Estimates, from a fitted model

Each compound, then its ML-estimated enthalpy of formation ΔH_f [eV per atom]
Hf1 N3 Ta1 (C2/c): -1.47
F-43m Li17Ge4: -0.33
Bi1 Se3: -0.22
In1 Ti1: -0.24
CaMg(GeO3)2: -2.60
P-1 Rb2CrCuO5: -1.72
La5Bi3: -0.97
C3 V5: -0.57